ML estimates for known or invented materials (not first-principles results).

With ML-r2SCAN+rVV10, we obtain for CdSnSe3 (C2221) a Debye temperature θD from the average phonon frequency of 250 K.
With ML-r2SCAN+rVV10, we obtain for ordered AlSb0.75As0.25 (R-3m) a Debye temperature θD from the average phonon frequency of 389 K.